Estimated by a model fitted to DFT

AlTi$_4$N$_3$(0001) covered by ThNi$_2$(10$\bar{1}$1)
functional: estimated r2SCAN+rVV10
work of interfacial separation: 3.9 J m⁻²

SrCaSi(001) covered by rhodium(111)
functional: estimated r2SCAN+rVV10
remark: this method failed a lab check: work of separation
work of interfacial separation: 2.9 J m⁻²

P212121 BaGeO3(001) on P63mc MgTe(10-10)
functional: estimated r2SCAN+rVV10
work of interfacial separation: 0.7 J m⁻²

Fm-3m PtSn2(110) on P-4m2 Ga2AsP(100) [zincblende (110)]
functional: estimated r2SCAN+rVV10
remark: this method failed a lab check: work of separation
work of interfacial separation: 0.9 J m⁻²

thorium mononitride (100) covered by Ti$_2$GaN(0001)
functional: estimated r2SCAN+rVV10
work of interfacial separation: 2.3 J m⁻²

P42/mnm MgF2(101) on P42/mnm TiO2(110)
functional: estimated r2SCAN+rVV10
work of interfacial separation: 0.9 J m⁻²

Fm-3m Au(100) on P4/mmm NbRu(110)
functional: estimated r2SCAN+rVV10
work of interfacial separation: 3.7 J m⁻²

Pd$_4$Se(001) covered by TaRu(110)
functional: estimated r2SCAN+rVV10
work of interfacial separation: 4.7 J m⁻²

ZrCoBi(110) covered by strontium sulfide (100)
functional: estimated r2SCAN+rVV10
work of interfacial separation: 0.9 J m⁻²

titanium silicon carbide (0001) covered by diiridium phosphide (100)
functional: estimated r2SCAN+rVV10
work of interfacial separation: 6.5 J m⁻²

PtGeSe(010) covered by TiRe(100)
functional: estimated r2SCAN+rVV10
remark: this method failed a lab check: work of separation
work of interfacial separation: 2.9 J m⁻²

Ba(110) on LaAlO3(10−14) (rhombohedral perovskite structure)
functional: estimated r2SCAN+rVV10
remark: this method failed a lab check: a work of adhesion's change between two substrates
work of separation (WoS): 1 J m⁻²